Estimated by a model fitted to DFT

formula	functional	remark	result
Ta₂N(112̄1̄) on top of Ti₃Al(101̄0)	ML-predicted r2SCAN+rVV10	-	interface separation energy 4.49 J m-2
Ti₃Al(0001) on top of LaCd(110)	ML-predicted r2SCAN+rVV10	-	interface separation energy 2.58 J m-2
CaF₂(110) on top of TmNiSb(110)	ML-predicted r2SCAN+rVV10	-	interface separation energy 0.9 J m-2
Rh(100) on top of RuP₂(010)	ML-predicted r2SCAN+rVV10	this method failed a lab check: work of separation	interface separation energy 4.11 J m-2
ErAs(100) on top of ZrN(100)	ML-predicted r2SCAN+rVV10	-	interface separation energy 1.4 J m-2
Sr(0001) on top of Ti(0001)	ML-predicted r2SCAN+rVV10	-	interface separation energy 1.8 J m-2
Ni₂B(112)/Ce(111) interface	ML-predicted r2SCAN+rVV10	this method has passed no lab check, and failed one on pairs that react	work of interfacial separation per unit area 3.83 J m-2
ScSi(010) on top of PtGe(101)	ML-predicted r2SCAN+rVV10	-	interface separation energy 2.62 J m-2
Al(111) on top of Co₂FeAl(111)	ML-predicted r2SCAN+rVV10	-	interface separation energy 4.27 J m-2
K₂PdCl₆(111) on top of MgGeP₂(100)	ML-predicted r2SCAN+rVV10	-	interface separation energy 0.77 J m-2
TaSi₂(0001)/Sr(001) interface	ML-predicted r2SCAN+rVV10	this method has passed no lab check, and failed one on pairs that react	work of interfacial separation per unit area 1.87 J m-2
TaB(010) on top of AgAlTe₂(101)	ML-predicted r2SCAN+rVV10	this method failed a lab check: work of separation	interface separation energy 2.61 J m-2
MnAs(101̄0) on top of YGa₂(101̄1)	ML-predicted r2SCAN+rVV10	-	interface separation energy 1.62 J m-2
MoSe₂(0001) on top of La₄Ti₃O₁₂(0001)	ML-predicted r2SCAN+rVV10	-	interface separation energy 0.45 J m-2
Cmmm Nb5B6(010) on I4/mmm TiAl3(101)	ML-predicted r2SCAN+rVV10	-	interface separation energy 4.01 J m-2
BiFeO₃(112̄0) on top of Ca₄Sb₂O(001)	ML-predicted r2SCAN+rVV10	-	interface separation energy 1.23 J m-2
R-3m Bi(0001) on P-3m1 TiTe2(0001)	ML-predicted r2SCAN+rVV10	-	interface separation energy 0.37 J m-2
Fm-3m VH2(110) on I-42m Cu2HgSiTe4(110)	ML-predicted r2SCAN+rVV10	this method failed a lab check: work of separation	interface separation energy 0.92 J m-2
NdMg₂(111) on top of FeAs₂(001)	ML-predicted r2SCAN+rVV10	this method failed a lab check: work of separation	interface separation energy 3.02 J m-2
Ru₄Si₃(001) on top of ZnGeN₂(010)	ML-predicted r2SCAN+rVV10	this method failed a lab check: work of separation	interface separation energy 2.67 J m-2
LaCd(110) on top of NbPd₃(112)	ML-predicted r2SCAN+rVV10	-	interface separation energy 3 J m-2
SrPd₂(111) on top of MgF₂(101)	ML-predicted r2SCAN+rVV10	this method failed a lab check: work of separation	interface separation energy 0.8 J m-2
Zr₂Se(010) on top of Li₂CeP₂(0001)	ML-predicted r2SCAN+rVV10	this method failed a lab check: work of separation	interface separation energy 1.55 J m-2
YPt₃(110) on top of TaSe₃(001)	ML-predicted r2SCAN+rVV10	-	interface separation energy 2.07 J m-2
Tb(101̄0) on top of AlTi₄N₃(0001)	ML-predicted r2SCAN+rVV10	-	interface separation energy 2.93 J m-2
I4/mmm TiAl3(112) on Fm-3m Rb2Se(111)	ML-predicted r2SCAN+rVV10	this method failed a lab check: work of separation	interface separation energy 0.39 J m-2
HfSiS(001) on top of α-W(100)	ML-predicted r2SCAN+rVV10	-	interface separation energy 2.53 J m-2
PdGa(100) on top of β-Co(100)	ML-predicted r2SCAN+rVV10	-	interface separation energy 3.51 J m-2
Pd(111) on C(001) (diamond structure)	ML-predicted r2SCAN+rVV10	this method failed its lab check	work of interfacial separation per unit area 3.75 J m-2
ZnGa₂O₄(110) on top of Rh₂S₃(001)	ML-predicted r2SCAN+rVV10	-	interface separation energy 1.36 J m-2
BaNbO₃(110) on top of hexagonal NbN(101̄0)	ML-predicted r2SCAN+rVV10	-	interface separation energy 1.17 J m-2
HoTl(110) on top of TbZn(110)	ML-predicted r2SCAN+rVV10	-	interface separation energy 2.48 J m-2